{"compound": "glassy Zr-Nb-Si-O (cation ratio Zr:Nb:Si = 54:39:7)", "method": "ML-DFT (r2SCAN)", "remark": "a learned potential made the glass", "static dielectric constant ε_0": 21.3}
{"compound": "amorphous Al79La21 oxide", "method": "ML-DFT (r2SCAN)", "remark": "a learned potential made the glass", "static dielectric constant ε_0": 12.1}
{"compound": "amorphous Hf68C20Zr12 oxide", "method": "ML-DFT (r2SCAN)", "remark": "a learned potential made the glass", "static dielectric constant ε_0": 17.1}
{"compound": "amorphous Hf65Sc27Ta8 oxide", "method": "ML-DFT (r2SCAN)", "remark": "a learned potential made the glass", "static dielectric constant ε_0": 19.8}